Estimates, from a fitted model

ML-estimated formation enthalpy [eV/atom]:
AgCS2, 0.06
Yb2Ni5C3, -0.32
Tb5B3, -0.36
EuPd2.88Ag0.12B0.48 (Pm-3m), -0.66
Li0.88Rb0.12Cl, -2.1
CaCuN, -0.63
Mn3SbPd, -0.29
Ga50N2, -0.03
Ni2InSc, -0.48
NaTe2, -0.51
orthorhombic HfMnO3 (Pnma, #62), -3.1
FeAgF4, -2.1
hexagonal CsN8 (P6222, #180), 0.29
SrNi2, -0.09
HfBMo, -0.61
tetragonal La2RuZn4 (P4/nmm, #129), -0.37
NH4In(SeO4)2, -1.0
Cs2FeO2, -1.5
copper(I) fluoride, -1.2
Au2F5, -1.0
CaTi2O5, -3.4
TmO, -3.1
Ba5S3, -1.8
RbC3, 0.12